Learned estimates of DFT results for materials that may not exist (not simulated directly):

[ML-r2SCAN+rVV10 with HSE06 band edges] I4/mmm Y2BiO2(001) on P-4m2 InGaP2(100) [zincblende (110)] (remark: this method failed a lab check): Schottky barrier height for electrons = 0.89 eV
[ML-r2SCAN+rVV10 with HSE06 band edges] Nb₄AlC₃(0001) deposited on BiAlO₃(112̄0) (remark: this method failed a lab check): Schottky barrier height for electrons = 0.89 eV
[ML-r2SCAN+rVV10 with HSE06 band edges] Sb₂Te(0001) deposited on MgSiN₂(100) (remark: this method failed a lab check): Schottky barrier height for electrons = 3.26 eV
[ML-r2SCAN+rVV10 with HSE06 band edges] CoSn₂(101) deposited on LaTaO₄(001), lattice match 2 (remark: this method failed a lab check): Schottky barrier height for electrons = 1.44 eV
[ML-r2SCAN+rVV10 with HSE06 band edges] P63/mmc Cd(10-11) on Fm-3m PbSe(100) (remark: this method failed a lab check): Schottky barrier height for electrons = -0.35 eV
[ML-r2SCAN+rVV10 with HSE06 band edges] Y₃Ge₄(001) deposited on BAs(110) (remark: this method failed a lab check): Schottky barrier height for electrons = 1.42 eV
[ML-r2SCAN+rVV10 with HSE06 band edges] Cmcm YSi(111) on Fm-3m MgO(100) (remark: this method failed a lab check): Schottky barrier height for electrons = 2.78 eV
[ML-r2SCAN+rVV10 with HSE06 band edges] Cu(100) deposited on cubic CdS(100) (remark: this method failed a lab check): Schottky barrier height for electrons = 0.57 eV
[ML-r2SCAN+rVV10 with HSE06 band edges] Co₂AlSi₂(011̄1) deposited on CaIn₂P₂(0001) (remark: this method failed a lab check): Schottky barrier height for electrons = 1.12 eV
[ML-r2SCAN+rVV10 with HSE06 band edges] P6422 TaSi2(0001) on Pbam Bi2Al4O9(010) (remark: this method failed a lab check): Schottky barrier height for electrons = 1.06 eV
[ML-r2SCAN+rVV10 with HSE06 band edges] Im-3m Fe(110) on P4/nmm SnO(001) (remark: this method failed a lab check): Schottky barrier height for electrons = -0.13 eV
[ML-r2SCAN+rVV10 with HSE06 band edges] V₂AlC(0001) deposited on Zr₃GeO₈(101) (remark: this method failed a lab check): Schottky barrier height for electrons = 0.98 eV
[ML-r2SCAN+rVV10 with HSE06 band edges] LaTe(100) deposited on Ca₄As₂O(001) (remark: this method failed a lab check): Schottky barrier height for electrons = 0.24 eV
[ML-r2SCAN+rVV10 with HSE06 band edges] Mo₂C(101) deposited on CsS(011), lattice match 4 (remark: this method failed a lab check): Schottky barrier height for electrons = 1.50 eV
[ML-r2SCAN+rVV10 with HSE06 band edges] TaN(101̄0) (P6̄2m) deposited on Sr₄N₂O(001) (I4/mmm), lattice match 2 (remark: this method failed a lab check): Schottky barrier height for electrons = 0.09 eV
[ML-r2SCAN+rVV10 with HSE06 band edges] Ir(100) deposited on GdVO₄(110) (remark: this method failed a lab check; 4f levels left out): Schottky barrier height for electrons = 0.79 eV